We used a machine-learned model to estimate what the named method would give for every value below; these are not calculations or measurements. Some random noise has been added.

Going by ML-HSE06, the binding energy (drop in energy from two distant neutral defects to one neutral pair) for Ga on the Ge sublattice paired with Ta on the Si sublattice at nearest-neighbour distance in SiGe, ordered as zinc blende (the real alloy is random) should be 1.0 eV.
The table lists the ML-r2SCAN work of separation for Pd(111) bonded to delafossite-type PtCoO2(01-12) with O at a dose of 8.7e14 cm^-2 in between (remark: not checked against measurements) as 1.39 J/m2.
Checked the ML-r2SCAN segregation energy per atom (most stable interface position minus a position inside the semiconductor) for interstitial Nb at the interface between RhSi and Ge(001) (remark: an idealized interface) and got about -3.1 eV.
With ML-HSE06, the binding energy (cost of moving the two defects far apart, all species neutral) for a pair of adjacent defects in Si2N2O (Cmc21) comprising the P_O substitutional defect and Li substituting for N is 1.33 eV.
The ML-r2SCAN+rVV10 prediction for the relaxed film-substrate work of separation of Pd(001) deposited over Cl impurities at 1.0e15 cm⁻² on TaN-ended tungsten carbide-type TaN(10-11) (remark: this method has passed no lab check, and failed one on pairs that react) is about 0.69 J/m².
The predicted interstitial trapping energy (energy before capture minus energy after, neutral charge states throughout) for Sc at an interstitial site held at a single In4V defect in Si, using ML-HSE06, is about 1.0 eV.
[ML-HSE06] The binding energy (cost of moving the two defects far apart, all species neutral) for a vacant F site and the Sr-on-Ca substitution side by side in CaF2 is -0.07 eV.
The ML-r2SCAN+rVV10 prediction for the work of separation after relaxation of the W(110)/NbO(110) (niobium monoxide structure) stack with 14.0 atoms of Cl per square nanometre between the layers (remark: this method has passed no lab check, and failed one on pairs that react) is 1.84 J/m².
System: the Sn(100)/B-ended ScB2(11-21) (aluminium diboride structure) stack with Cr at a dose of 1.4e15 cm^-2 between the layers (remark: this method has passed no lab check, and failed one on pairs that react); functional: ML-r2SCAN+rVV10; relaxed separation energy per unit area: about 3.4 J/m2.
The interfacial segregation energy for ErSi on Ge(001) with an extra Co atom between lattice sites at the interface (remark: an idealized interface), according to ML-r2SCAN, is -2.0 eV.
